Values estimated by a neural network for possibly hypothetical materials

| Crystal | Space group | System | Functional | Remark | Valence band maximum below the vacuum level [eV] |
|---|---|---|---|---|---|
| TlSbTe2 (thallium antimony ditelluride) | R-3m | (01-15) facet, from the bulk band edges | ML-r2SCAN+rVV10 | - | 4.37 |
| BaNa2CuV2O8(0001) surface | P-3m1 | from the bulk band edges | ML-r2SCAN | - | 4.89 |
| KMgTiAgTe4 | C2 | (010) surface, from the bulk band edges | ML-r2SCAN+rVV10 | - | 5.22 |
| InSiO3 | P-31m | (10-10) surface, from the bulk band edges | ML-HSE06 | - | 7.73 |
| C16F14N2O4Pb | C2/c | (110) surface, from the bulk band edges | ML-r2SCAN+rVV10 | - | 6.62 |
| VTiO3(110) surface | C2/c | from the bulk band edges | ML-r2SCAN+U | - | 4.03 |
| SrY2RhO6(010) surface | P2_1/c | from the bulk band edges | ML-HSE06 | - | 5.02 |
| Al2BaSiTe4(100) surface | I-42m | from the bulk band edges | ML-r2SCAN+rVV10 | - | 4.52 |
| TbMoO4Cl(20-1) surface | C2/m | from the bulk band edges | ML-r2SCAN | 4f levels left out | 8.48 |
| NdGdO3 | Pccn | (100) surface, from the bulk band edges | ML-HSE06 | 4f levels left out | 6.37 |
| CaGe4O9(10-10) surface | P321 | from the bulk band edges | ML-HSE06 | - | 9.60 |
| C4H4N8(010) surface | P2_1/c | from the bulk band edges | ML-HSE06 | - | 7.08 |
| AlSnF7 | P3121 | (10-12) surface, from the bulk band edges | ML-r2SCAN+rVV10 | - | 11.51 |
| Ba7NbSi2Sb9(010) surface | P2_1/m | from the bulk band edges | ML-r2SCAN | - | 3.26 |
| Sr5Al2P6(110) surface | Pbam | from the bulk band edges | ML-HSE06 | - | 3.41 |
| Sn2WBr5(110) surface | I4_122 | from the bulk band edges | ML-r2SCAN | - | 5.62 |